In place of calculations or measurements, all entries below give a machine-learned model's estimate of what the named method would yield. Some random noise has been added.

According to surrogate HSE06, the pair binding energy for SrTiO3 (I4/mcm) with an interstitial Zn atom sitting right next to Cl at an interstitial site (remark: all defects neutral) equals about 3.69 eV.
For the complex binding energy (sum of the two neutral formation energies minus that of the neutral pair) of the 1NN complex of a vacant Mg site with a single Br atom replacing O in MgO, surrogate HSE06 yields about 6.5 eV.
With surrogate HSE06, the binding energy (energy released when two neutral defects form a neutral pair) for substitutional Ag on the Si site and substitutional Fe on the Si site on neighbouring sites in hafnon, HfSiO4 is about 0.9 eV.
Q: What is the surrogate HSE06 defect-pair binding energy for the S vacancy paired with Mn substituting for Mo at nearest-neighbour distance in bulk 2H-MoS2 (remark: all defects neutral)? A: 1.91 eV.
Turning to the product of Pd at an interstitial site falling into a vacancy on the N sublattice in wurtzite GaN, the surrogate HSE06 pair binding strength (energy by which the neutral pair lies below its separate neutral constituents) amounts to 4.8 eV.
Question: For the W-on-In substitution with one Cl atom in an interstitial position as its nearest neighbour in zinc-blende InP, what is the binding energy (drop in energy from two distant neutral defects to one neutral pair) in surrogate HSE06? Answer: about 1.0 eV.
Turning to one Se atom in place of a host P atom and a single C atom replacing P in adjacent positions in the zinc-blende InP lattice, the surrogate HSE06 defect binding energy (pair and separate parts all uncharged, positive means bound) amounts to about 1.40 eV.
Within surrogate HSE06, the pairing energy (isolated neutral defects minus neutral pair, positive if bound) for the nearest-neighbour configuration of S at a site normally held by O and the Sc_i defect in θ-Al2O3 comes to -0.8 eV.
Entry for Ge substituting for La adjacent to Pt at an interstitial site in hexagonal La2O3: surrogate HSE06 pair dissociation energy (energy needed to split the neutral pair into isolated neutral defects) = 2.2 eV.
